Estimated by a model fitted to DFT

rhombohedral antimony(0001) grown on cubic gallium phosphide (111)A
functional: ML-r²SCAN+rVV10
remark: this method failed a lab check: work of separation
work of separation: 0.9 J/m²

hexagonal NbAu2(11-20) grown on α-MoB(001)
functional: ML-r²SCAN+rVV10
work of separation: 4 J/m²

Pm-3m ThRh3(110) on Pm-3m CsPbF3(100)
functional: ML-r²SCAN+rVV10
remark: this method failed a lab check: work of separation
work of separation: 1.7 J/m²

fcc silver(100) grown on orthorhombic magnesium orthosilicate (101)
functional: ML-r²SCAN+rVV10
remark: this method failed a lab check: work of separation
work of separation: 1 J/m²

Im-3m Fe(110) on P4/nmm InBi(001)
functional: ML-r²SCAN+rVV10
work of separation: 1.4 J/m²

cubic TaIr3(100) grown on hexagonal Hf5Ge3(10-10)
functional: ML-r²SCAN+rVV10
work of separation: 5.7 J/m²

MAX-phase Ti2GaN(0001) grown on cubic iron rhodium (110)
functional: ML-r²SCAN+rVV10
work of separation: 4.6 J/m²

tetragonal zirconium silicon selenide (001) grown on cubic Ni3Ge(111)
functional: ML-r²SCAN+rVV10
work of separation: 1.1 J/m²

orthorhombic Y3Ge5(001) grown on hexagonal tantalum diboride (0001)
functional: ML-r²SCAN+rVV10
work of separation: 3.5 J/m²

zinc(0001)/Al-terminated aluminum diboride (0001) (aluminium diboride type) stack
functional: ML-r²SCAN+rVV10
remark: this method has passed no lab check, and failed one on pairs that react
work of separation: 1.3 J/m²

Sr(111) on RhSi(110) (FeSi structure)
functional: ML-r²SCAN+rVV10
remark: this method has passed no lab check, and failed one on pairs that react
work of separation: 2.2 J/m²

Re(0001) on B-ended MgB2(0001) (aluminium diboride structure)
functional: ML-r²SCAN+rVV10
remark: this method has passed no lab check, and failed one on pairs that react
work of separation: 6 J/m²